LaYRhSe (space group C2/c, #15) was studied in ML-DFT (r2SCAN), where its electron-phonon resistivity at 300 K equals 76 μΩ·cm.
Lu4Ge6B3C7 (space group P-1, #2) was studied in ML-DFT (PBEsol), where its electron-phonon resistivity at 300 K equals 31 μΩ·cm.
Within ML-DFT (r2SCAN), Ti3SnC (space group Pm-3m, #221) is found to have an electron-phonon resistivity at 300 K of 70 μΩ·cm.
TiB2 (space group Fmmm) was studied in ML-PBEsol with spin–orbit coupling, where its electron-phonon resistivity at 300 K equals 7 μΩ·cm.
Au3Ga2Te4 (space group C2/c, #15) was studied in ML-DFT (r2SCAN), where its electron-phonon resistivity at 300 K equals 99 μΩ·cm.
Within ML-PBEsol with spin–orbit coupling, PtBi (space group P6_3/mmc, #194) is found to have an electron-phonon resistivity at 300 K of 15 μΩ·cm.
Within ML-PBEsol with spin–orbit coupling, HfGa (space group Cmcm) is found to have an electron-phonon resistivity at 300 K of 26 μΩ·cm.
Within ML-DFT (r2SCAN), Hf2CBi (space group P6_3/mmc, #194) is found to have an electron-phonon resistivity at 300 K of 21 μΩ·cm.